Learned estimates of DFT results for real and hypothetical materials

formula	space group	theory	room-temperature resistivity [μΩ cm]
InGeSb	P3, trigonal	ML-r²SCAN	54
Rh3PtIrFeGa5Ba	R-3m, rhombohedral	ML-r²SCAN	29
Fe3Ti4Al	P4/mmm	ML-PBEsol	28
AuPtSn4Co2	P1, triclinic	ML-PBEsol + SOC	32